ML-r2SCAN meta-GGA predicts that erbium hafnate in P4$_{1}$2$_{1}$2, #92 (remark: 4f levels left out) has an estimated ∂E$_{g}$/∂(ln V) of -1.6 eV.
ML-r2SCAN meta-GGA gives Au$_{5}$RhTi$_{6}$ in R3m, #160 a ρ$_{0}$ × λ of 16 ×10⁻¹⁶ Ω m².
ML-r2SCAN meta-GGA gives CsRaO$_{4}$ in I4$_{1}$/amd, #141 an electronic density of states at the Fermi level N(E$_{F}$) of 0.59 per eV per atom.
ML-r2SCAN meta-GGA gives ordered Zr$_{2.5}$Hf$_{2.5}$O in C2/m, #12 a Debye temperature (Θ$_{D}$) of 321 K.
ML-r2SCAN meta-GGA gives Na3GaF6 in Pna21 a maximum shear piezoelectric charge constant of 4 pC/N.
ML-r2SCAN meta-GGA gives Fe9O11(OH)4Br in P21 a F$_{vib}$ including zero-point energy at 1000 K of -153 meV atom⁻¹.
ML-r2SCAN shifted to the HSE06 gap predicts that AlCu$_{2}$YHg$_{2}$O$_{7}$ in Ima2, #46 has an absorption coefficient at 589 nm from direct transitions of 0 per μm.
ML-r2SCAN meta-GGA gives Ir$_{4}$Zr$_{7}$Ta$_{3}$ in C2/m, #12 a ρ$_{0}$ × λ of 19 ×10⁻¹⁶ Ω m².
ML-r2SCAN+U shifted to the HSE06 gap gives Fe$_{4}$Bi$_{6}$O$_{15}$ in P1, #1 an estimated absorption threshold measured from the band-gap energy of 0.16 eV.
ML-HSE06 with spin–orbit coupling predicts that the junction between AlAs$_{0.125}$P$_{0.875}$ and In$_{0.875}$Ga$_{0.125}$As (substrate: GaAs(001)) has an estimated energy gap of AlAs$_{0.125}$P$_{0.875}$ of 1.9 eV.
ML-r2SCAN meta-GGA predicts that RuMgB$_{2}$ in Pnma, #62 has an ε$_{2}$^inter(1.5 eV) of 21.
ML-r2SCAN+rVV10 predicts that TaB$_{2}$TeSe$_{2}$ in P2$_{1}$/m, #11 has an estimated E$_{gap}$ with SO coupling of 0.0 eV.